Machine-learning estimates, not calculations

Within surrogate HSE06, Ga on Al's site next to interstitial C in alpha-Al2O3 (R-3c) (remark: shallow levels aren't counted) is found to have a (2-/3-) defect level above the top of the valence band of 7.72 eV.
Within ML-HSE06, chlorine on the oxygen site paired with antisite zinc on the oxygen sublattice in zincite (ZnO) (remark: shallow levels aren't counted) is found to have a (2+/1+) defect level above the top of the valence band of 1.54 eV.
Titanium on the molybdenum site paired with oxygen in an interstitial position in 2H-MoS₂ was studied in estimated HSE06, where its E_b for E_F = E_v + E_g/2 (positive means attraction) equals 0.17 eV.
Within ML-HSE06, Ge on Hf's site next to Sr on Hf's site in HfZrO4 (Pc) (an ordered alloy) is found to have an E_b for (Ge(Hf)-Sr(Hf))⁰ formed from Ge(Hf)⁰ + Sr(Hf)⁰ (positive means attraction) of 1.09 eV.
Beryllium on the calcium site paired with tungsten on the calcium site in cubic CaF₂ (Fm-3m) was studied in surrogate HSE06 (remark: shallow levels aren't counted), where its (3+/2+) defect level above the top of the valence band equals 0.57 eV.
Strontium on the zinc site paired with nickel in an interstitial position in zinc-blende ZnS was studied in ML-predicted HSE06, where its E_b for (Sr(Zn)-Niᵢ)¹⁺ formed from Sr(Zn)⁰ + Niᵢ¹⁺ (positive means attraction) equals 0.17 eV.
Within ML-predicted HSE06, Ba migration by the vacancy mechanism in ZrO2 (P21/c) (monoclinic, on Zr's site, paired with a vacancy of Zr, charge -6) is found to have a migration barrier of 2.92 eV.
Zinc on the tin site paired with fluorine in an interstitial position in rutile SnO₂ was studied in ML-estimated HSE06 (remark: shallow levels aren't counted), where its acceptor ionization energy (0/1-) equals 0.92 eV.